formula	space group	method	result
RbS₂Sm	P6₃/mmc, no. 194	ML-DFT-r2SCAN	polaron binding energy E_pol (electron) 73 meV
Ag₆CeO₄Se₄	R3, no. 146	ML-r2SCAN+rVV10	stiffness coefficient c12 56 GPa
PdSn2P	P4/mmm	ML-DFT-r2SCAN	ε′(633 nm) -14
Ni₁₀ScSr	Pmmm, no. 47	ML-DFT-r2SCAN	figure of merit ρ0λ 12 ×10⁻¹⁶ Ω m²
Pd5Pt4Ag	P4/mmm	ML-DFT-r2SCAN	stiffness coefficient c11 302 GPa
CSiTaTi₂	P4/mmm, no. 123	ML-DFT-r2SCAN	T_vis of a 10 nm film 22 %
I41/amd Sn(110) on F-43m ScPdSb(110)	-	ML-r2SCAN+rVV10	minimum distance across the interface d_min 2.8 angstrom
Sr2ZnSnTeSe7	Cmc21	ML-DFT-r2SCAN	predicted smallest direct gap including spin–orbit coupling (SOC) 0.8 eV
Ge₃Hf₂Se₉Te₃Zr	Pm, no. 6	ML-r2SCAN+rVV10	highest zone-center longitudinal optical phonon frequency 292 cm-1
O₆PdSbY	P312, no. 149	ML-DFT-r2SCAN	phonon zero-point energy EZP 72 meV per atom
FeGa₃Nb₂	Cmmm, no. 65	ML-DFT-r2SCAN	transport spin polarization 7 %
Bi₉Ca₄InSb₆	P2/m, no. 10	ML-r2SCAN+rVV10	maximum plasma energy ħω_p 4.8 eV